Formula, Space group, Theory, Electronic permittivity
CsRb7Na16As8S32, "R-3m, No. 166", ML-HSE06, 3.58
Mg10Cd2Mo3O18, P21/c, ML-r2SCAN, 4.40